At the ML-r2SCAN+rVV10 level, Al2SiO5(001) covered by CoAl(110) (remark: this method failed a lab check) shows an interfacial work of adhesion (bounded above by 2γ of the metal) of 1.05 J/m².